FrPaF6 in No. 148
functional: ML-r2SCAN+U and HSE06
static dielectric constant κ: 6.6

MnTeMg (2L)
functional: ML-r2SCAN+rVV10
remark: this method failed a lab check
separation energy per unit area: 0.318 J m⁻²

non-crystalline aluminum strontium oxide (Sr/(Al+Sr) = 0.19)
functional: ML-r2SCAN with HSE06's shift
remark: a learned potential made the glass; this method failed a lab check
predicted Eg (Tauc): 5.42 eV

RbAlH3 in No. 14, V_Al^{×}, Al-rich regime
functional: ML-DFT-r2SCAN
E_form: 1.72 eV

Pd5AlI2 (2L)
functional: ML-r2SCAN+rVV10
remark: this method failed a lab check
separation energy per unit area: 0.385 J m⁻²

Sr2MnI2(C2O4)6·4H2O in No. 2
functional: ML-DFT-HSE06
predicted band gap: 2.90 eV

a-SiO2/a-HfO2 interface with Ti–Mg oxide interlayer (cation ratio 75:25)
functional: ML-DFT-r2SCAN
remark: a learned potential made the glass; this method failed a lab check; the HfO2 is largely crystalline
ΔVT: -0.132 V

Zn5Pd4In in No. 123
functional: ML-DFT-r2SCAN
bulk elastic modulus: 128 GPa